Output of a DFT surrogate for possibly hypothetical materials:

With ML-r2SCAN, we obtain for orthorhombic CoPd₂Ho₄ (Fdd2) a plasma frequency of 2.0 eV.
With ML-r2SCAN, we obtain for tetragonal In₃RhTi₄ (P4/mmm) a plasma frequency of 2.9 eV.
Calculations on hexagonal Ga₆LaCa₂ (P6/mmm) with ML-r2SCAN yield a plasma frequency of 3.5 eV.
With ML-r2SCAN, we obtain for orthorhombic Pr₂Mg₃B₂Rh₃ (Ibam) a plasma frequency of 3.1 eV.
With ML-r2SCAN, we obtain for tetragonal Ta₂La₂O₅S₂ (I4/mmm) a plasma frequency of 2.9 eV.
Calculations on Sc7VB16 (P6/mmm) with ML-r2SCAN yield a plasma frequency of 3.6 eV.
With ML-r2SCAN, we obtain for orthorhombic RhPt₅Sr₆ (Cmmm) a plasma frequency of 3.0 eV.
Calculations on tetragonal In₃AgPd₄Ba₂ (P4̄m2) with ML-r2SCAN yield a plasma frequency of 4.2 eV.
With ML-r2SCAN, we obtain for hexagonal Sn₅Fe₆ScGe (P6₃/mmc) a plasma frequency of 2.3 eV.
With ML-r2SCAN+rVV10, we obtain for hexagonal SnSe (stannous selenide) (P6₃/mmc) a plasma frequency of 2.0 eV.
With ML-r2SCAN, we obtain for orthorhombic Nb₁₈Zn₃Si₂W (Immm) a plasma frequency of 3.2 eV.
With ML-r2SCAN, we obtain for orthorhombic PdNiGa₃InSc₄ (Imma) a plasma frequency of 2.5 eV.
Calculations on tetragonal AuCa₂Ge (P4/mmm) with ML-r2SCAN yield a plasma frequency of 5.5 eV.
With ML-r2SCAN, we obtain for tetragonal InAg₇Ba₂ (P4̄m2) a plasma frequency of 4.0 eV.
With ML-r2SCAN, we obtain for rhombohedral RhIr₃Nb₄Hf₃C₁₂ (R3m) a plasma frequency of 2.7 eV.
With ML-r2SCAN, we obtain for Ti4WN4 (I4/m) a plasma frequency of 3.8 eV.
With ML-r2SCAN, we obtain for tetragonal AlIrGe (P4mm) a plasma frequency of 4.8 eV.
With ML-r2SCAN, we obtain for tetragonal TlNi₁₂Ta₃ (P4/mmm) a plasma frequency of 2.2 eV.
With ML-r2SCAN, we obtain for trigonal Mg₆Fe₅Pd (P3̄m1) a plasma energy in r2SCAN of 4.3 eV.
With ML-r2SCAN, we obtain for HfSMoBi (P4mm) a plasma frequency of 4.3 eV.
Calculations on monoclinic Sn₂NiCo (P2/m) with ML-r2SCAN yield a plasma energy in r2SCAN of 4.4 eV.
With ML-r2SCAN+rVV10, we obtain for Nb2Ag2BiWS5 (Amm2) a plasma frequency of 2.6 eV.
Calculations on orthorhombic Ni₁₀Co₁₈C₅ (Fddd) with ML-r2SCAN yield a plasma frequency of 2.3 eV.
With ML-r2SCAN+rVV10, we obtain for monoclinic Sc₂ZrTe₄ (C2/m) a plasma frequency of 1.3 eV.